| formula | space group | functional | result |
|---|---|---|---|
| HfAg3Ge2 | C2/m, No. 12 | ML-r²SCAN, quasi-harmonic to first order | mean linear thermal expansion coefficient at room temperature from r2SCAN 16.1 ppm/K |
| Sr2Bi | I-42d | ML-r²SCAN+rVV10 | average linear thermal expansion coefficient at room temperature 18.7 ppm/K |
| ordered TiGe0.125Si0.875 | P-1, No. 2 | ML-r²SCAN, quasi-harmonic to first order | mean linear thermal expansion coefficient at room temperature from r2SCAN 8.3 ppm/K |
| YFeNi | Imma, No. 74 | ML-r²SCAN, quasi-harmonic to first order | mean linear thermal expansion coefficient at room temperature from r2SCAN 12.9 ppm/K |
| Ra4Re25O40 | P2/m, No. 10 | ML-r²SCAN, quasi-harmonic to first order | mean linear thermal expansion coefficient at room temperature from r2SCAN 5.0 ppm/K |
| Heusler Ni2MnIn | - | ML-r²SCAN, quasi-harmonic to first order | mean linear thermal expansion coefficient at room temperature from r2SCAN 13.6 ppm/K |
| Ti2In2GaPRh2 | P-3m1, No. 164 | ML-r²SCAN, quasi-harmonic to first order | mean linear thermal expansion coefficient at room temperature from r2SCAN 12.1 ppm/K |
| Sc2ZrGa3 | Cmmm, No. 65 | ML-r²SCAN, quasi-harmonic to first order | mean linear thermal expansion coefficient at room temperature from r2SCAN 12.4 ppm/K |
| ScVCrNi | F-43m | ML-r²SCAN, quasi-harmonic to first order | mean linear thermal expansion coefficient at room temperature from r2SCAN 12.0 ppm/K |
| Pd3Ga7 | R-3m | ML-DFT-r2SCAN | average linear thermal expansion coefficient at room temperature 15.4 ppm/K |
| Ca3Te4 | I-43d, No. 220 | ML-r²SCAN, quasi-harmonic to first order | mean linear thermal expansion coefficient at room temperature from r2SCAN 22.9 ppm/K |
| SmNbO4 | C2/c, No. 15 | ML-r²SCAN, quasi-harmonic to first order | mean linear thermal expansion coefficient at room temperature from r2SCAN 10.9 ppm/K |
| Ni3IrZn4 | Pmmm | ML-DFT-r2SCAN | average linear thermal expansion coefficient at room temperature 11.8 ppm/K |
| ZrSi4Mo2P | P-6m2, No. 187 | ML-r²SCAN+rVV10, quasi-harmonic to first order | mean linear thermal expansion coefficient at room temperature from r2SCAN 6.9 ppm/K |
| Ca6Pd23 | Fm-3m, No. 225 | ML-r²SCAN, quasi-harmonic to first order | mean linear thermal expansion coefficient at room temperature from r2SCAN 13.2 ppm/K |
| MgCo2O4 | P2/m, No. 10 | ML-r²SCAN, quasi-harmonic to first order | mean linear thermal expansion coefficient at room temperature from r2SCAN 7.9 ppm/K |